# Approximate values from a learned model for known or invented materials (not calculations)

## a-Ta0.7Sm0.3O2.2/SiGe interface
ML-r2SCAN with hybrid band edges results
remark: a learned potential made the glass; this method failed a lab check; 4f levels left out
electron barrier: 1.4 eV

## junction between GaSb and Hg0.0625Cd0.9375S0.25Se0.75, strained to In0.5625Ga0.4375As (001)
ML-HSE06 with spin–orbit coupling results
remark: this method failed a lab check
electron barrier from the first layer into the second: -0.9 eV

## Ti3In on top of a-HfSiO4
ML-r²SCAN results
remark: a learned potential made the glass
unrelaxed work of separation: 1.6 J/m²

## amorphous Co68B16Te16
ML-r²SCAN results
remark: a learned potential made the glass; the modulus is about 15% above a fully relaxed glass's
Young's modulus: 100 GPa

## francium manganese chloride Fr3MnCl5 (No. 140), (100) surface
ML-r2SCAN+U results
ionization potential: 5.7 eV

## bilayer of MgAl2Te4
ML-r2SCAN+rVV10 results
remark: this method failed a lab check
work of separation: 0.23 J/m²

## AlBiB2O6 (No. 15), B monovacancy
ML-r2SCAN with HSE06 band edges results
remark: further charges may be stable
transition level above valence band (0/-1): 1.4 eV

## amorphous Si82La8Ti6Mg4 oxide
an ML model of a learned potential results
density: 2.5 g/cm³